compound & symmetry & method & estimated band gap [eV] \\
\hline
KNaSi$_2$O$_5$ & P2$_1$ & ML-r2SCAN+rVV10 & 5.13 \\